However they are worded, all statements below give machine-learned estimates of the named method's results, not calculations or measurements. Some random noise has been added.

Note that the ML-estimated r2SCAN segregation energy per atom (most stable interface position minus a position inside the semiconductor) for interstitial Sc at the junction of YGe (CrB type) and SiGe(001) (remark: an idealized interface) is about -1.5 eV.
The predicted binding energy (separated minus paired, all defects neutral) for a vacancy on the La sublattice with interstitial Cr as its nearest neighbour in LaAlO3 (R-3c), using ML-estimated HSE06, is 8.2 eV.
Checked the ML-estimated r2SCAN+rVV10 film-substrate work of separation (including relaxation, with the impurity remaining on the surface where it is more stable) for an overlayer of Cu(111) on rock salt-type TiN(110) with Zr at a dose of 7.9e14 cm^-2 at the buried interface (remark: this method has passed no lab check, and failed one on pairs that react) and got about 3.4 J/m².
We report the ML-estimated HSE06 binding energy (drop in energy from two distant neutral defects to one neutral pair) for one S atom in an interstitial position paired with interstitial Co at nearest-neighbour distance in Ge as about 1.3 eV.
As for CuAu(101) on CrB-type TaB(111) with F at a coverage of 0.88 ML trapped beneath the film (remark: this method has passed no lab check, and failed one on pairs that react), the relaxed adhesion energy (work per area to split the interface, minimized over which surface keeps the impurity) with ML-estimated r2SCAN+rVV10 comes out at 0.6 J/m².
Within the ML-estimated HSE06 approximation, the binding energy (neutral pair relative to its separate neutral parts, positive if bound) for an interstitial Au atom and the Zn_Si substitutional defect side by side in SiGe takes the value 1.5 eV.
